These calculated values have been blurred a little, so none is exact.

At the approximate DFT (r2SCAN) level, the segregation energy from bulk Si for Te_Si at the GaP/Si(001) heterointerface (areal density 1.69 × 10¹⁴ cm⁻²) is -0.24 eV.
Turning to the Ge(110)–YSn3 interface (remark: this method failed its lab check), the approximate r2SCAN with HSE06 band edges Schottky barrier Φ_n amounts to 0.53 eV.
Going by approximate DFT (r2SCAN), the 3D migration energy barrier E_m for diffusion of interstitial Ta in zinc-blende gallium(III) antimonide (q=+2, unpaired electrons: 3) (remark: The search reached its limit of time before it had tried every likely hop, so a lower path is likelier than usual; The lowest form's or the saddle's largest moves, in the smaller cell and then in HSE06, add up to over 0.8 Å, so HSE06's value is less sure) should be about 1.9 eV.
In the case of P replacing As at the interface between Al0.25Ga0.75As and the GaAs(001) substrate (areal density 0.78 × 10¹⁴ cm⁻²), the E(solute at interface) − E(solute in bulk Al0.25Ga0.75As) from approximate DFT (r2SCAN) is 0.01 eV.
The table lists the approximate hybrid DFT (HSE06) highest TS energy among impurity hops for vacancy-mediated Y diffusion on the Sn sublattice in rutile tin(IV) oxide (q=-5) (remark: r2SCAN's barrier changed by -0.40 eV from the smaller supercell to the larger, so it may not be converged in the cell's size; The guest and the vacancy have formal charges of one sign, so they may repel, and be kept together only by the definition) as about 1.88 eV.
Using approximate DFT (r2SCAN), we find that the ΔE_seg (deepest site) for Rh solute in Pd at 900 K is about -0.41 eV.
With approximate DFT (r2SCAN), the work of adhesion W_ad for rigid separation for Ni3Mn on amorphous Al2O3 (remark: a learned potential made the glass) is 1.7 J/m².
The value we adopt for the approximate DFT (r2SCAN) metastable donor level (+1/0) above E_v of the Li-N pair (LiMg–NO) in rock-salt magnesium monoxide is about 0.25 eV.
